ML-DFT-r2SCAN predicts that Y2Sc2Mn3Zn3Si (Cmmm) has a shear modulus of 47.5 GPa. ML-DFT-HSE06 gives InMo₃O₆ (P6₃22, no. 182) a predicted bandgap energy of 0.82 eV. ML-r2SCAN and r2SCAN+rVV10 predicts that Br₄CaLiNa (R3m, no. 160) has a static dielectric constant κ of 6.14. ML-r2SCAN on a learned potential's paths gives O vacancy migration in CaLa₂O₇Sb₂ (P-1, no. 2) (ion charge: -2, path: the easiest) a migration energy barrier of 0.61 eV. ML-r2SCAN+rVV10 predicts that Ba₂Bi₃Cs₂ (R-3m, no. 166) has a shear modulus of 6.9 GPa. ML-r2SCAN+rVV10 predicts that BrCa₄HN₂ (R-3m, no. 166) has a bulk modulus of 62 GPa. ML-r2SCAN+rVV10 gives a N₃Sc₂V(10-12) slab (P-3m1, no. 164) a surface energy σ of 1.53 J m⁻². ML-DFT-r2SCAN gives Ba3MgIrO6 (R-3c) a shear modulus of 48.4 GPa. ML-DFT-r2SCAN predicts that calcium pyrovanadate (C2/m, no. 12) has a static dielectric constant κ of 10.2. ML-r2SCAN+rVV10 with HSE06 band edges gives P-6m2 LiPd(0001) on Fd-3m C(100) (remark: this method failed a lab check) an n-SBH of 4.40 eV. ML-r2SCAN+rVV10 predicts that melt-quenched amorphous Si₂₀.₂Sr₁₀.₇Y₇.₂O₆₁.₉ (remark: a learned potential made the glass) has an elastic modulus (E) of 72 GPa. ML-DFT-r2SCAN predicts that Ti2ScS6 (P6/mmm) has a predicted bandgap energy of 0.00 eV. an ML model of a learned potential predicts that amorphous Ge17Te33Se50 has a ρ_mass of 4.61 g cm⁻³. ML-DFT-r2SCAN gives Ga₅P₃STe₂ (Pmm2, no. 25) (remark: without LO-TO splitting) a top zone-centre optical mode of 396 cm^-1. ML-r2SCAN+rVV10 with HSE06 band edges predicts that Sr-terminated SrHfO₃(010) covered by Cr(110) has an n-SBH of 1.84 eV. ML-DFT-r2SCAN predicts that a single Rh ↔ Pd site swap in BPdRh (Pmmn, no. 59) (charge: 0) has a ΔE for site exchange of a nearby atom pair of 0.70 eV.